# ML estimates for known or invented materials

ML-r²SCAN and r²SCAN+rVV10 gives defect chalcopyrite zinc aluminum telluride an ε_inf of 7.40. ML-r²SCAN predicts that HfTa deposited on a-Al2O3 (remark: a learned potential made the glass; this method failed a lab check) has an effective work function of 3.69 eV. ML-r²SCAN gives strontium metaphosphate (SrP2O6) (space group P63/mcm, No. 193) (temperature: 300) an isotopically pure average lattice thermal conductivity at room temperature (r2SCAN, BTE) of 9.6 W/mK. ML-r²SCAN predicts that YN (space group P63/mmc) (remark: without LO-TO splitting) has a highest optical phonon frequency at Γ of 494 cm⁻¹. ML-r²SCAN+rVV10 gives Ca2Cd3Sn5B10As20 (space group P-6m2, No. 187) an average linear thermal expansion coefficient at room temperature of 6.1 ×10⁻⁶ K⁻¹. ML-r²SCAN+rVV10 with HSE06 band edges predicts that a S self-interstitial in ordered CdSe0.5S0.5 (space group P-4m2, No. 115) (at the allowed chemical potentials that minimize its formation energy) (remark: further charges may be stable) has a ΔHf (EF = E_VBM + Eg/2) of 1.46 eV. ML-r²SCAN gives Pt8Cu2Sb(32-1) surface (space group C2/m, No. 12) a meta-GGA (r2SCAN) adsorption energy for *O of 1.08 eV. ML-r²SCAN+rVV10 gives hexagonal GaN(11-20) on Bi2Se3(0001) (remark: this method failed a lab check) an interfacial work of separation of 0.40 J/m2. ML-r²SCAN gives SrLi2VPt2 (space group P6/mmm, No. 191) a bulk elastic modulus of 72 GPa. ML-r²SCAN gives Li4V3Cu2Te9 (space group P-3m1, No. 164) a shear modulus μ of 18.0 GPa. ML-HSE06 gives substitutional Li on the Mg site in MgBeSe2 (space group P-4m2, No. 115) (remark: further charges may be stable) an E(0/1−) - E_VBM of 0.60 eV. ML-DD-RSH-CAM gives a vacant O site in Ba11Al14O32 (space group C2, No. 5) (remark: further charges may be stable) an E(1+/0) - E_VBM of 4.65 eV.